Estimated by a model fitted to DFT

## R-3c Ni3C(10-14) on P4/mcc TaTe4(110)
ML-r²SCAN+rVV10 results
W_sep: 2.1 J m-2